compound	symmetry	case	functional	remark	result
TlCr(PO4)2	R-3	neutral O vacancy, O-rich	ML-r2SCAN	-	energy of formation 1.53 eV
MgIn on AlN(10-10)	-	-	ML-r2SCAN with HSE06 band edges	this method failed a lab check	electron injection barrier 2.50 eV
Be2GeSiN4	I-4	-	ML-r2SCAN	-	isotope-pure κ_ph at T = 300 K, averaged over directions (BTE, r2SCAN) 113 W/(m·K)
a-Si0.61Al0.3Ti0.09O1.688N0.108	-	-	an ML model of a learned potential	-	dens. 2.46 g cm⁻³
tetragonal InGaP2(100) [zincblende (110)]/tetragonal SnO2(101) heterostructure, fit 2	-	-	ML-r2SCAN+rVV10 with HSE06 band edges	-	hole barrier from InGaP2 into SnO2 2.38 eV
monoclinic La2Mo3O12	P2_1/c	Mo self-interstitial (Mo_i)	ML-r2SCAN with HSE06 band edges	further charges may be stable	(+/0) donor level above the valence band 4.19 eV
amorphous Al0.5Sn0.5O1.5N0.17 on GaN	-	-	ML-r2SCAN with hybrid band edges	a learned potential made the glass; this method failed a lab check	conduction band offset (CBO, Al0.5Sn0.5O1.5N0.17 minus GaN) -0.11 eV
monoclinic InGa3N4(010) [wurtzite (11-20)] deposited on orthorhombic SrZnO2(001)	-	-	ML-r2SCAN+rVV10	this method failed a lab check	work of separation W_sep 2.24 J/m^2
Sb3Ag	Fm-3m	-	ML-r2SCAN	-	compression modulus 70 GPa
monoclinic NaInGeSe4	P2_1/c	-	ML-HSE06	-	ε_∞ 5.47
β-Al0.75In0.25GaO3/β-Al1.25Ga0.75O3 on β-Ga2O3(−201)	-	-	an ML model of a dielectric-dependent hybrid+SOC	this method failed a lab check	electron barrier from β-Al0.75In0.25GaO3 into β-Al1.25Ga0.75O3 0.49 eV
a-(Bi2O3)0.62(Al2O3)0.38	-	-	ML-r2SCAN with HSE06's shift	a learned potential made the glass; this method failed a lab check	estimated optical band gap (Tauc) 3.39 eV
MoTe2	P63/mmc	Zr on Mo's site, in the growth that favours it most	ML-r2SCAN+rVV10 with HSE06 band edges	further charges may be stable	formation energy ΔE_f with the Fermi level at the center of the bandgap 1.14 eV
trigonal Ba8RuTa15O48	P312	neutral Ba vacancy (V_Ba), Ba-rich	ML-r2SCAN	-	energy of formation 9.91 eV
Ba3CeCr2O9	R3	-	ML-HSE06	-	estimated band gap 2.32 eV
Ca5Co3O12Br	P63	-	ML-r2SCAN+U	-	effective mass of holes 18.6 m0
cubic Cs3Fe3Os4O16	P-43m	-	ML-r2SCAN+U and HSE06	-	ε_s 13.9
Ni8GeP2	Immm	-	ML-r2SCAN+rVV10	-	E_f -0.38 eV atom⁻¹
orthorhombic RuTe2	Pnnm	Si substitutional on Te (Si_Te)	ML-HSE06	further charges may be stable	(+/0) donor level above the valence band 0.17 eV
trigonal InGeS (02-21) surface	P-3m1	-	ML-r2SCAN	-	VBM depth below vacuum 5.26 eV
Mg0.8125Zn0.1875Te–Cd0.875Mg0.125Se0.25Te0.75 heterointerface on a (001) Zn0.1875Mg0.8125Se0.25Te0.75 substrate	-	-	ML-HSE06+SOC	this method failed a lab check	electron barrier from Zn0.1875Mg0.8125Te into Cd0.875Mg0.125Se0.25Te0.75 -1.06 eV
ErCuS2	Pnma	Ni on Cu's site, in the growth that favours it most	ML-r2SCAN with HSE06 band edges	further charges may be stable	formation energy ΔE_f with the Fermi level at the center of the bandgap 0.57 eV
cubic Fe2MoAl	Fm-3m	-	ML-r2SCAN, quasi-harmonic to first order	-	direction-averaged linear expansion coefficient α_L(300 K) computed with the r2SCAN functional 9.4 ppm/K
amorphous Sb70Al30 oxynitride with 22% N	-	-	ML-HSE06	a learned potential made the glass	estimated band gap (tail states included) 2.92 eV
rhombohedral Y8PSe3S4	R-3m	neutral S vacancy (V_S), S-rich	ML-r2SCAN+rVV10	-	energy of formation 4.95 eV
rhombohedral La8AsP3Ta4	R-3m	-	ML-r2SCAN+rVV10	-	rigidity modulus 27.1 GPa
orthorhombic SmPtAl (102) surface	Pnma	-	ML-r2SCAN	-	specific surface energy 1.36 J/m^2
Pnma TcP3(100) on P-62m Pd2Si(0001), fit 3	-	-	ML-r2SCAN+rVV10	this method failed a lab check	work of separation W_sep 2.41 J/m^2
cubic BaSnO3	Pm-3m	Pt substitutional on O (Pt_O)	ML-r2SCAN with HSE06 band edges	further charges may be stable	(+/0) donor level above the valence band 1.92 eV
TiCu4	Pnma	-	ML-r2SCAN	-	rigidity modulus 56 GPa
NaNb0.75Ta0.25O3–KTaO3 heterointerface on a (001) AgTaO3 substrate	-	-	an ML model of a dielectric-dependent hybrid+SOC	this method failed a lab check	electron barrier from NaTa0.25Nb0.75O3 into KTaO3 0.19 eV
monoclinic Ta2O5(100)/cubic GaN(110) heterostructure	-	-	ML-r2SCAN+rVV10 with HSE06 band edges	-	hole barrier from Ta2O5 into GaN -1.39 eV